Machine-learning estimates for possibly hypothetical materials (not simulated directly):

a-Si43Te9Se48 (at.%) by ML-HSE06 hybrid DFT (remark: a learned potential made the glass) -> estimated energy gap excluding band tails 2.48 eV
amorphous S88La12 oxynitride with 16% N by ML-HSE06 hybrid DFT (remark: a learned potential made the glass) -> estimated bandgap with tail states 4.53 eV
amorphous Ge33Te53Ga14 by ML-r2SCAN+D3 (remark: a learned potential made the glass) -> estimated energy gap excluding band tails 1.04 eV
a-Ga5Ge46Te22Se27 (at.%) by ML-r2SCAN+D3 (remark: a learned potential made the glass) -> estimated energy gap excluding band tails 1.22 eV
a-Ga11S89 (at.%) by ML-r2SCAN+D3 (remark: a learned potential made the glass) -> estimated energy gap excluding band tails 1.89 eV
a-Fe11Si7S82 (at.%) by ML-r2SCAN+D3 (remark: a learned potential made the glass) -> estimated energy gap excluding band tails 1.83 eV
amorphous V33Ge5Se44Te18 by ML-HSE06 hybrid DFT (remark: a learned potential made the glass) -> estimated energy gap excluding band tails 1.92 eV
a-SiO2–Ta2O5 (91.9 mol% SiO2, 8.1 mol% Ta2O5) by ML-r2SCAN meta-GGA (remark: a learned potential made the glass) -> estimated bandgap with tail states 4.47 eV
a-Si0.69Ta0.2Al0.11O1.15N0.59 by ML-r2SCAN meta-GGA (remark: a learned potential made the glass) -> estimated bandgap with tail states 2.50 eV
a-(MgO)0.584(SiO2)0.292(Y2O3)0.124 by ML-HSE06 hybrid DFT (remark: a learned potential made the glass) -> estimated bandgap with tail states 5.19 eV
amorphous Si56Sb9Se35 by ML-HSE06 hybrid DFT (remark: a learned potential made the glass) -> estimated energy gap excluding band tails 1.99 eV
a-Ge71S29 (at.%) by ML-HSE06 hybrid DFT (remark: a learned potential made the glass) -> estimated energy gap excluding band tails 1.62 eV
a-(Nb2O5)0.61(Al2O3)0.39 by ML-HSE06 hybrid DFT (remark: a learned potential made the glass) -> estimated bandgap with tail states 4.26 eV
amorphous Sn36Sb10Ga6Se31Te17 by ML-r2SCAN+D3 (remark: a learned potential made the glass) -> estimated energy gap excluding band tails 1.27 eV
a-Ga10Ge13As13Se64 (at.%) by ML-HSE06 hybrid DFT (remark: a learned potential made the glass) -> estimated energy gap excluding band tails 2.22 eV
amorphous As25Ge10Se65 by ML-r2SCAN+D3 (remark: a learned potential made the glass) -> estimated energy gap excluding band tails 1.77 eV
a-Si0.58La0.42O0.9N0.6 by ML-HSE06 hybrid DFT (remark: a learned potential made the glass) -> estimated bandgap with tail states 4.13 eV
amorphous Al68As32 oxide by ML-HSE06 hybrid DFT (remark: a learned potential made the glass) -> estimated bandgap with tail states 4.87 eV
amorphous Ge20Ga7S43Te30 by ML-HSE06 hybrid DFT (remark: a learned potential made the glass) -> estimated energy gap excluding band tails 1.84 eV
a-Ge40Si22Te14Se24 (at.%) by ML-HSE06 hybrid DFT (remark: a learned potential made the glass) -> estimated energy gap excluding band tails 1.60 eV
a-(SiO2)0.485(Sc2O3)0.197(Ta2O5)0.189(La2O3)0.129 by ML-r2SCAN meta-GGA (remark: a learned potential made the glass) -> estimated bandgap with tail states 4.10 eV
amorphous Al54As26La20 oxide by ML-HSE06 hybrid DFT (remark: a learned potential made the glass) -> estimated bandgap with tail states 5.16 eV
a-(Ta2O5)0.6(SiO2)0.333(Y2O3)0.067 by ML-HSE06 hybrid DFT (remark: a learned potential made the glass) -> estimated bandgap with tail states 4.76 eV
a-Si0.58Y0.3Sc0.12O0.97N0.55 by ML-r2SCAN meta-GGA (remark: a learned potential made the glass) -> estimated bandgap with tail states 3.40 eV
amorphous Si10Ge14Sb8Te58S10 by ML-r2SCAN+D3 (remark: a learned potential made the glass) -> estimated energy gap excluding band tails 1.13 eV
a-Ga8Sb8Se84 (at.%) by ML-HSE06 hybrid DFT (remark: a learned potential made the glass) -> estimated energy gap excluding band tails 1.75 eV
a-Ga23As8S69 (at.%) by ML-HSE06 hybrid DFT (remark: a learned potential made the glass) -> estimated energy gap excluding band tails 2.41 eV
a-Si0.69Sc0.23Al0.08O1.41N0.29 by ML-HSE06 hybrid DFT (remark: a learned potential made the glass) -> estimated bandgap with tail states 4.61 eV
a-Ga78Se22 (at.%) by ML-HSE06 hybrid DFT (remark: a learned potential made the glass) -> estimated energy gap excluding band tails 1.96 eV
amorphous Si67La24Sc9 oxide by ML-r2SCAN meta-GGA (remark: a learned potential made the glass) -> estimated bandgap with tail states 4.50 eV
amorphous Ge26As22S52 by ML-r2SCAN+D3 (remark: a learned potential made the glass) -> estimated energy gap excluding band tails 1.91 eV
a-(SiO2)0.851(La2O3)0.126(Y2O3)0.023 by ML-r2SCAN meta-GGA (remark: a learned potential made the glass) -> estimated bandgap with tail states 4.55 eV